Machine-learning estimates, not calculations

Pt(001) deposited on rock salt-structured TiC(001) / ML-r2SCAN+rVV10 (remark: this method has passed no lab check, and failed one on pairs that react) / work of separation (WoS): 3.38 J/m^2